Neural-network predictions (not calculations):

Na2Ta3Se6 in P-62m by ML-DFT-r2SCAN → phonon-limited resistivity at 300 K 138 μΩ cm
Hf4Mg3Co3Pd2Rh2 in P4mm by ML-DFT-PBEsol → phonon-limited resistivity at 300 K 14 μΩ cm
Co$_2$LuSi$_2$ in P4/nmm by ML-DFT-r2SCAN → phonon-limited resistivity at 300 K 43 μΩ cm
SnVNi$_2$ in Fm$\bar{3}$m by ML-DFT-r2SCAN → phonon-limited resistivity at 300 K 81 μΩ cm